Machine-learning estimates.

According to ML-r²SCAN, NbRu₄As₃ (space group P4/mmm) has a bulk modulus K of 213 GPa.

At the ML-r2SCAN+rVV10 level, Y₃InP (space group Pnma) shows a bulk modulus K of 69 GPa.

According to ML-r²SCAN, Na₃Ca₂NbO₆ (space group Fddd) has a bulk modulus K of 91 GPa.

At the ML-r2SCAN+rVV10 level, CsBr₃ (space group Pnma) shows a bulk modulus K of 11.9 GPa.

According to ML-r²SCAN, Sb₂AgCu₂ (space group C2/c) has a bulk modulus K of 75 GPa.

According to ML-r²SCAN, La2TcAg10Ru3 (space group P21/c) has a bulk modulus K of 105 GPa.

At the ML-r²SCAN level, Fe₆Ge₂Al (space group P6̄2m) shows a bulk modulus K of 149 GPa.

According to ML-r²SCAN, Gd3Co2Cu6B8 (space group P4/m) has a bulk modulus K of 167 GPa.